# A fitted model's guesses for materials that may not exist

an ML model of a learned potential run on amorphous As81Ti19 oxide finished: density (d) = 3.65 g/cc
an ML model of a learned potential run on a-Si25.2La9.8O65 finished: density (d) = 3.43 g/cc
an ML model of a learned potential run on amorphous Si51Y40Ta9 oxide finished: density (d) = 4.04 g/cc
an ML model of a learned potential run on amorphous gallium-arsenic-antimony-tellurium-selenium (11 at.% Ga, 32 at.% As, 11 at.% Sb, 32 at.% Te and 14 at.% Se) finished: density (d) = 5.23 g/cc
an ML model of a learned potential run on a-Si24.4Sr16.9O44.6N14.1 finished: density (d) = 3.49 g/cc
an ML model of a learned potential run on amorphous La55Al20Sc15Si10 oxide finished: density (d) = 5.05 g/cc
an ML model of a learned potential run on amorphous Si45Sc42Ca13 oxynitride with 12% N finished: density (d) = 3.15 g/cc
an ML model of a learned potential run on a-Ti20.9Si13.9La1.8O44.9N18.4 finished: density (d) = 3.84 g/cc